Estimates from a network trained on simulations for possibly hypothetical materials (not calculations):

ML-r2SCAN+rVV10 run on a-SiO2–B2O3–MgO (65.8 mol% SiO2, 26.6 mol% B2O3, 7.6 mol% MgO) (remark: a learned potential made the glass) finished: density ρ = 2.09 g/cc
ML-r2SCAN+rVV10 with HSE06 band edges run on Hf(0001) on TiO2-ended SrTiO3(001) (cubic perovskite structure) finished: n-type SBH = -0.01 eV
ML-r2SCAN with HSE06 band edges run on NbPt2/c-BN (001) interface (remark: this method failed a lab check) finished: n-type SBH = 3.45 eV
ML-r2SCAN meta-GGA run on MgPt3Si (Cm, monoclinic), (310)-oriented surface finished: work function Φ = 4.79 eV
ML-HSE06 hybrid DFT run on Al2Ge2O7 (C2/c, monoclinic), (110)-oriented surface, from the bulk band edges finished: ionisation energy = 8.88 eV
ML-DD-RSH-CAM run on strontium fluoride (Fm-3m, cubic), Li at the Sr position (remark: further charges may be stable) finished: transition level ε(0/-) measured from the VBM = 3.86 eV
ML-r2SCAN meta-GGA run on Zr5NbO6 (P3112, trigonal) finished: shear modulus G = 120 GPa
ML-r2SCANh run on Ag2ZnSiSeS3 (Cm, monoclinic) finished: static dielectric constant = 8.6